{"compound": "Sr₂MnSnO₆", "space_group": "P2₁", "method": "ML-r²SCAN+U", "gap to the next-higher conduction band in the same spin channel [eV]": 0.25}
{"compound": "SrLaCrRuO₆", "space_group": "Pc", "method": "ML-r²SCAN+U and HSE06", "total IR intensity [km/mol]": 11709}
{"compound": "Pd₂PtAg", "space_group": "Cmmm", "method": "ML-r2SCAN meta-GGA", "lowest bare plasma energy over all polarisations [eV]": 6.07}
{"compound": "V3Ir4Zn", "space_group": "P42/mnm", "method": "ML-r2SCAN meta-GGA", "spin polarisation of the current [%]": 2}
{"compound": "Y₈ScV₁₀Bi", "space_group": "P4/mmm", "method": "ML-r2SCAN meta-GGA", "ε′(633 nm)": 4.7}
{"compound": "FeCr₂Pt₆", "space_group": "P4₂/mnm", "method": "ML-r²SCAN+U", "ħω_p (intraband, unscreened) [eV]": 3.78}
{"compound": "V₃Ge₂RhN₂O₁₀", "space_group": "P1", "system": "neutral Vac_N, in the nitrogen-rich limit", "method": "ML-r2SCAN meta-GGA", "E_f (unrelaxed) [eV]": 2.51}
{"compound": "BiRuS₄", "space_group": "Pc", "method": "ML-r²SCAN and PBEsol+U", "elastic constant C12 [GPa]": 48}
{"compound": "CuPd₆Al", "space_group": "P4/mmm", "method": "ML-r2SCAN meta-GGA", "elastic constant C44 [GPa]": 74.8}
{"compound": "NaSrAsO4", "space_group": "C2/c", "method": "ML-r2SCAN meta-GGA", "electron polaron binding energy [meV]": 143}
{"compound": "RaMg₂Br₆", "space_group": "P-4", "system": "T = 300 K", "method": "ML-r²SCAN+U+rVV10", "constant-volume heat capacity [MJ/(m³ K)]": 1.21}
{"compound": "La₃Pd₄Ir₇", "space_group": "R-3m", "method": "ML-r2SCAN meta-GGA", "average interband ε₂ between 800 and 2500 nm": 56.0}